{"compound": "orthorhombic CoSnN2", "space_group": "Cmmm", "method": "ML-DFT-HSE06", "estimated E_gap [eV]": 0.70}
{"compound": "trigonal Ni3Ga2Al", "space_group": "P-3m1", "method": "ML-DFT-HSE06", "estimated E_gap [eV]": 0.00}
{"compound": "rhombohedral Tl2U3HfO12", "space_group": "R-3m", "method": "ML-DFT-HSE06", "estimated E_gap [eV]": 3.42}
{"compound": "tetragonal Ba2Na2CoO2S2", "space_group": "I4/mmm", "method": "ML-DFT-HSE06", "estimated E_gap [eV]": 3.42}
{"compound": "RaIn(PO4)2", "space_group": "C2/m", "method": "ML-DFT-HSE06", "estimated E_gap [eV]": 0.00}
{"compound": "Sr2AgSbO6", "space_group": "Fm-3m", "method": "ML-DFT-HSE06", "estimated E_gap [eV]": 1.45}
{"compound": "triclinic Na2NbSe3", "space_group": "P-1", "method": "ML-DFT-HSE06", "estimated E_gap [eV]": 1.19}
{"compound": "orthorhombic Ba9Bi2Te6", "space_group": "Cmcm", "method": "ML-DFT-HSE06", "estimated E_gap [eV]": 1.14}
{"compound": "tetragonal K3MnBr7", "space_group": "P4/mbm", "method": "ML-DFT-HSE06", "estimated E_gap [eV]": 0.95}
{"compound": "PdTeSe", "space_group": "P21/m", "method": "ML-DFT-HSE06", "estimated E_gap [eV]": 0.00}
{"compound": "tetragonal Mg2SrMoN4", "space_group": "I-4", "method": "ML-DFT-HSE06", "estimated E_gap [eV]": 3.41}
{"compound": "orthorhombic CuSc2O4", "space_group": "Imma", "method": "ML-DFT-HSE06", "estimated E_gap [eV]": 3.43}